Estimates, from a fitted model

# ML-estimated band gap [electron volts]; ML-estimated volume per atom [Å³ per atom]; ML-estimated bulk modulus [GPa]
MgLiPSe$_{4}$ | 2.35, 23.8, 31
ZnTb$_{2}$Se$_{4}$ | 1.84, 26.6, 60
MgTa2GeS4 | 1.10, 17.79, 100
BSr$_{6}$BrO$_{7}$ | 4.87, 17.64, 76
FeTe$_{9}$ | 0.60, 30.8, 26
Hg3Te2C2N4 | 2.28, 21.5, 28
Cd4Sn0.01Ge0.99S6Rh0.005 [Cc] | 2.50, 23.6, 44
Rb$_{2}$AgBiI$_{2}$Br$_{4}$ [Fm-3m] | 2.12, 37.3, 21